formula & space group & case & functional & remark & result \\
\hline
CuAu(101) on TiAl-terminated Ti$_3$AlC(001) (antiperovskite structure) & - & - & ML-r2SCAN+rVV10 & this method failed a lab check & interfacial work of separation 3.0 J m⁻² \\
Cu$_2$In$_2$SiSe$_6$ & Cc & - & ML-r²SCAN & - & static dielectric constant 13 \\
NdHI$_2$ & P6$_3$/mmc & - & an ML model of an optimally tuned hybrid & 4f levels left out & estimated VBM–CBM gap 4.4 eV \\
RhTi11O24 & Pmmm & - & ML-r²SCAN & - & elastic shear modulus 111 GPa \\
intermetallic Er$_5$Pt$_4$Rh$_6$W$_{10}$ & P4$_2$/mcm & Rh/W site exchange, charge: 0 & ML-r²SCAN & - & ΔE for site exchange of a nearby atom pair 0.2 eV \\
amorphous La0.6Sc0.4O1.5 on GaSb & - & - & ML-r2SCAN with hybrid band edges & a learned potential made the glass; this method failed a lab check & ΔE$_c$ (La$_{0.6}$Sc$_{0.4}$O$_{1.5}$ relative to GaSb) 2.3 eV \\
YFe3IrAs12 & R-3 & (0001) surface, from the bulk band edges & ML-HSE06 & - & ionization potential (IP) 4.7 eV \\
SrGe$_{0.25}$Sn$_{0.75}$O$_3$/LaGa$_{0.5}$Al$_{0.5}$O$_3$ heterojunction on a (001) LaAlO$_3$ substrate & - & - & an ML model of a dielectric-dependent hybrid with spin–orbit coupling & this method failed a lab check & ΔE$_c$ (LaAl$_{0.5}$Ga$_{0.5}$O$_3$ relative to SrSn$_{0.75}$Ge$_{0.25}$O$_3$) 1.8 eV \\
calcium iron oxide CaFe$_2$O$_4$ & P2$_1$/c & (1 0 $\bar{1}$) slab, from the bulk band edges & ML-HSE06 & - & ionization potential (IP) 7.2 eV \\
barium gadolinium lithium telluride BaGdLiTe$_3$ & P2$_1$/m & - & ML-r2SCAN+rVV10 & - & estimated VBM–CBM gap 1.3 eV \\
glassy Mg$_{27.8}$Al$_{22.7}$O$_{24.7}$N$_{24.7}$ & - & - & ML-r²SCAN & a learned potential made the glass & low-frequency dielectric constant 10 \\
C$_{15}$H$_{20}$N$_4$ & C2/m & interstitial hydrogen & ML-HSE06 & further charges may be stable & donor level (1+/0) above E$_v$ 1.4 eV \\
amorphous Hf48As31Al21 oxide & - & - & ML-r2SCAN+rVV10 & a learned potential made the glass & Young modulus 112 GPa \\
KNbO3/LaAl0.25Lu0.75O3 on GdScO3(001) & - & - & an ML model of a dielectric-dependent hybrid with spin–orbit coupling & this method failed a lab check & ΔE$_v$ (KNbO$_3$ relative to LaAl$_{0.25}$Lu$_{0.75}$O$_3$) -0.5 eV \\
glassy Si$_{36.1}$Sr$_{6.9}$O$_{13.1}$N$_{43.9}$ & - & - & ML-r2SCAN+rVV10 & a learned potential made the glass & density ρ 3.2 g cm⁻³ \\
Ga$_{0.1875}$In$_{0.8125}$As/Al$_{0.125}$Ga$_{0.875}$As$_{0.5625}$Sb$_{0.4375}$ heterojunction on a (001) AlAs$_{0.4375}$Sb$_{0.5625}$ substrate & - & - & ML-HSE06 with spin–orbit coupling & this method failed a lab check & ΔE$_v$ (In$_{0.8125}$Ga$_{0.1875}$As relative to Al$_{0.125}$Ga$_{0.875}$As$_{0.5625}$Sb$_{0.4375}$) -0.3 eV \\
amorphous Sn58In22Bi20 oxide & - & - & ML-r2SCAN+rVV10 & a learned potential made the glass & Young modulus 101 GPa \\
monolayer GaTe contacted by NbN(100) & - & - & ML-r2SCAN+rVV10 with HSE06 band edges & this method failed a lab check & E$_c$ − E$_F$ at the interface 0.3 eV \\
Cd$_2$InAsS$_2$ & P4$_2$/nmc & - & ML-r2SCAN+rVV10 & - & elastic shear modulus 18 GPa \\
Pb2Nb2O7 & R-3m & (0001) surface & ML-r²SCAN & - & ionization potential (IP) 5.1 eV \\
Hf$_2$BP$_3$IrPd$_3$ & P2$_1$ & neutral boron monovacancy, B-rich & ML-r²SCAN & - & ΔE$_f$ 0.5 eV \\
magnesium scandium selenide MgSc$_2$Se$_3$ & Immm & - & ML-HSE06 & - & estimated VBM–CBM gap 0.0 eV \\
yttrium carbide YC & I4/mmm & - & ML-r2SCAN+rVV10 & - & E$_{form}$ -0.3 eV per atom \\
KRbCuAgF8 & Immm & - & ML-HSE06 & - & estimated VBM–CBM gap 2.8 eV \\
Nb$_{12}$Tl$_7$SbO$_{37}$ & P2$_1$/c & - & ML-r²SCAN & - & effective mass of electrons 1.4 m0 \\
Ba4W2ReO12 & R-3m & - & ML-r2SCAN+U & - & E$_{form}$ -2.7 eV per atom \\
Na4CdAs2 & R-3m & - & ML-HSE06 & - & high-frequency relative permittivity 5.7 \\
vanadium iron ruthenium oxide V$_9$Fe$_{14}$RuO$_{41}$ & R3 & - & ML-r2SCAN+U & - & B$_0$ 203 GPa \\
CeZr$_3$NiWN$_8$ & Aea2 & (3 2 0) slab, from the bulk band edges & ML-HSE06 & - & ionization potential (IP) 5.2 eV \\
monolayer WSSe (Se side down) contacted by Ni(111) & - & - & ML-r2SCAN+rVV10 & - & rigid work of separation 1.0 J m⁻² \\
intermetallic BaAl$_4$Ag$_4$ & C2/m & - & ML-r²SCAN & - & ħω_p 4.2 eV \\
Y$_2$O$_2$S & P$\bar{3}$m1 & neutral sulfur monovacancy, S-rich & ML-r²SCAN & - & ΔE$_f$ 5.4 eV \\